Estimates, from a fitted model

Columns: ML-estimated band gap [eV]; ML-estimated average atomic volume [Å³]; ML-estimated thermal conductivity [W/(m K)]; ML-estimated heat of formation [eV per atom]
MgMo$_{0.7}$W$_{0.3}$O$_4$: 4.23, 12.8, 2.3, -2.5
BeP$_2$Sn: 1.63, 19.7, 19, -0.28
Te$_3$C$_4$N$_5$Cl$_3$: 3.26, 21, 2.0, 0.31
ordered LiGaS$_{0.5}$Se$_{1.5}$: 3.35, 22, 3.8, -1.1
GdCe$_4$AgS$_8$: 1.96, 23, 1.0, -2.2
Zn$_{1.27}$Cd$_{1.73}$P$_2$: 0.93, 21, 2.2, -0.27
Cs$_3$As$_{0.4}$P$_{0.6}$W$_3$O$_{13}$: 3.44, 16.6, 1.1, -2.3
Ag$_4$(PSe$_5$)$_3$: 1.84, 25, 0.62, -0.13
LiZn$_2$GaSe$_4$: 2.87, 23, 4.4, -1.0
KHgInS3 (P21/c): 2.59, 27, 0.8, -0.8
Bi$_{1.42}$Sb$_{0.58}$Te$_2$S (R$\bar{3}$m): 0.29, 31, 0.79, -0.21
HoFe0.6Cr0.4O3: 1.89, 11.2, 3.4, -3.0
Y$_4$GaBiTe$_9$: 0.54, 31, 0.64, -1.2
Sb$_{0.6}$P$_{0.4}$Cl$_5$: 2.86, 29, 0.9, -0.78
Ag$_{1.45}$Ba$_6$Sn$_{5.55}$S$_{16}$: 1.90, 26, 0.57, -1.3
CuGa0.4In0.6Te2: 1.12, 28, 3.5, -0.34